Estimates for ideal, clean interfaces

surrogate r2SCAN+rVV10 predicts that cubic La (100) with a Bi (01$\bar{1}$2) overlayer has a W$_{sep}$ of 2.29 J m-2.
surrogate r2SCAN+rVV10 predicts that I4/mcm W2B(001) on Pm-3m TbMg(100) has a W$_{sep}$ of 4.13 J m-2.
surrogate r2SCAN+rVV10 predicts that Fm-3m LaH2(111) on Fm-3m Ag(100) has a W$_{sep}$ of 1.58 J m-2.
surrogate r2SCAN+rVV10 gives K$_{2}$S (110) with a CuGaTe$_{2}$ (110) overlayer a W$_{sep}$ of 0.49 J m-2.
surrogate r2SCAN+rVV10 predicts that NaAlF$_{4}$ (010) with a Dy$_{2}$O$_{3}$ (110) overlayer has a W$_{sep}$ of 1.42 J m-2.
surrogate r2SCAN+rVV10 predicts that BiFeO$_{3}$ (11$\bar{2}$0) with a CoSi$_{2}$ (111) overlayer (remark: this method failed a lab check: work of separation) has a W$_{sep}$ of 2.03 J m-2.
surrogate r2SCAN+rVV10 gives NaMgF$_{3}$ (001) with an YTaO$_{4}$ (001) overlayer a W$_{sep}$ of 1.31 J m-2.
surrogate r2SCAN+rVV10 gives Fm-3m ZrB12(111) on Fm-3m HoS(100) a W$_{sep}$ of 2.34 J m-2.
surrogate r2SCAN+rVV10 predicts that Ag (100) with a HfRu (100) overlayer has a W$_{sep}$ of 3 J m-2.
surrogate r2SCAN+rVV10 gives Pbam Y4C5(010) on P-3m1 Sc2C(10-10) a W$_{sep}$ of 2.47 J m-2.
surrogate r2SCAN+rVV10 predicts that Cs$_{2}$P$_{3}$ (001) with a TiSe (10$\bar{1}$0) overlayer (remark: this method failed a lab check: work of separation) has a W$_{sep}$ of 0.27 J m-2.
surrogate r2SCAN+rVV10 predicts that Sr$_{2}$Nb$_{2}$O$_{7}$ (010) with a SnSe (010) (Cmcm) overlayer has a W$_{sep}$ of 0.39 J m-2.
surrogate r2SCAN+rVV10 predicts that NbSe$_{2}$ (0001) with a Cu (110) overlayer has a W$_{sep}$ of 1.61 J m-2.
surrogate r2SCAN+rVV10 predicts that Pm-3m LiTl(100) on Pm-3m CsPbF3(100) (remark: this method failed a lab check: work of separation) has a W$_{sep}$ of 0.97 J m-2.
surrogate r2SCAN+rVV10 predicts that Pnma HfSi(110) on Cmc21 Ge2ON2(100) (remark: this method failed a lab check: work of separation) has a W$_{sep}$ of 2.66 J m-2.
surrogate r2SCAN+rVV10 predicts that Cu$_{2}$O (110) with a LiAlSi (110) overlayer has a W$_{sep}$ of 2.07 J m-2.
surrogate r2SCAN+rVV10 predicts that P4/mbm Hf3Ge2(110) on C2/c LiTa3O8(110) (remark: this method failed a lab check: work of separation) has a W$_{sep}$ of 1.78 J m-2.
surrogate r2SCAN+rVV10 gives SnO (001) with a Ti$_{2}$GaC (0001) overlayer (remark: this method failed a lab check: work of separation) a W$_{sep}$ of 1.92 J m-2.
surrogate r2SCAN+rVV10 gives Nb$_{2}$O$_{5}$ (100) with a CuAu$_{3}$ (111) overlayer (remark: this method failed a lab check: work of separation) a W$_{sep}$ of 0.89 J m-2.
surrogate r2SCAN+rVV10 predicts that MgSiAs$_{2}$ (001) with a BiCuS$_{2}$ (001) overlayer has a W$_{sep}$ of 0.76 J m-2.
surrogate r2SCAN+rVV10 predicts that Tm (0001) with an IrGe (011) overlayer has a W$_{sep}$ of 4.09 J m-2.
surrogate r2SCAN+rVV10 predicts that Pm-3m NbO(100) on Cmcm ZrSi(010) has a W$_{sep}$ of 3.6 J m-2.
surrogate r2SCAN+rVV10 gives Fm-3m Pt(110) on C2/m BiSe2(10-1) (remark: this method failed a lab check: work of separation) a W$_{sep}$ of 2.58 J m-2.
surrogate r2SCAN+rVV10 gives LaOCl (001) with a ZrRh$_{3}$ (100) overlayer (remark: this method failed a lab check: work of separation) a W$_{sep}$ of 0.96 J m-2.
surrogate r2SCAN+rVV10 predicts that La (001) in contact with LaOCl (001) (remark: this method failed a lab check: a work of adhesion's change between two substrates) has a W$_{sep}$ of 0.61 J m-2.
surrogate r2SCAN+rVV10 gives MgPdF$_{6}$ (0001) with a Cu (100) overlayer (remark: this method failed a lab check: work of separation) a W$_{sep}$ of 2.75 J m-2.
surrogate r2SCAN+rVV10 predicts that In (101) with a Co$_{2}$MnGa (110) overlayer has a W$_{sep}$ of 2.2 J m-2.
surrogate r2SCAN+rVV10 gives I4/mmm Pt2Si(100) on Pm-3m ScPt3(100) a W$_{sep}$ of 3.65 J m-2.
surrogate r2SCAN+rVV10 gives Fm-3m NbC(100) on Fm-3m Ir(111) a W$_{sep}$ of 3.83 J m-2.
surrogate r2SCAN+rVV10 predicts that P63/mmc TiSe(10-10) on Cmcm Hf3AlN(010) has a W$_{sep}$ of 2.41 J m-2.
surrogate r2SCAN+rVV10 predicts that ZnSiN$_{2}$ (010) with a cubic LaAlO$_{3}$ (110) overlayer has a W$_{sep}$ of 2.05 J m-2.
surrogate r2SCAN+rVV10 gives Pnma IrGe(011) on Fd-3m Ge(100) (remark: this method failed a lab check: work of separation) a W$_{sep}$ of 1.99 J m-2.